{"formula": "CsMgCl3·6H2O", "sg": "C2/c", "case": "H–Mg antisite pair, charge: 0", "xc": "ML-DFT (r2SCAN)", "defect formation energy E_form of a closely spaced antisite pair [eV]": 1.40}
{"formula": "Pt2SnH2", "sg": "I4/mmm", "xc": "ML-DFT (PBEsol)", "modulus of rigidity (G) [GPa]": 31.9}